Compound, Symmetry, System, Method, Remark, Result
Ag₆Br₅I, P3m1, -, ML-r2SCAN+rVV10, -, CBM effective mass 0.255 m_e
Ag₆Al₅, P1̄, -, ML-DFT (r2SCAN), -, modulus of rigidity (G) 35.7 GPa
amorphous Sc₀.₇Pr₀.₃O₀.₉₁N₀.₃₉ on top of GaN, -, -, ML-r2SCAN with hybrid band edges, a learned potential made the glass; this method failed a lab check; 4f levels left out, conduction band offset (Sc₀.₇Pr₀.₃O₀.₉₁N₀.₃₉ minus GaN) 1.06 eV
Ag₃N₃Br₃F₃, Cmc2₁, -, ML-r2SCAN+rVV10, -, CBM effective mass 1.16 m_e
Zr₄GeC₂, R3̄m, -, ML-DFT (r2SCAN), -, modulus of rigidity (G) 72 GPa
amorphous As12Si12S63Se13, -, -, an ML model of a learned potential, -, mass density 2.41 g/cm3
TlO, R3̄m, "neutral O vacancy (VO), O-rich limit", ML-DFT (r2SCAN), -, E_f 1.69 eV
Fe2Co2CuMo2Pt, I4/mmm, -, ML-DFT (r2SCAN), -, modulus of rigidity (G) 85 GPa
Rb₂Mg₃Te₄, Pm, (101̄) slab, ML-DFT (r2SCAN), -, VBM depth below vacuum 4.48 eV
Ta2NiZn3, Pm-3m, -, "ML-r2SCAN, quasi-harmonic to first order", -, αV/3 at 300 K (r2SCAN) 9.4 ×10⁻⁶ K⁻¹
TlHgReSe₃, C2/m, "neutral Se vacancy (VSe), Se-rich limit", ML-r2SCAN+rVV10, -, E_f 2.05 eV
monolayer SnSe2 on MoSi2(110), -, -, ML-r2SCAN+rVV10 with HSE06 band edges, this method failed a lab check, Ec − EF at the interface 0.10 eV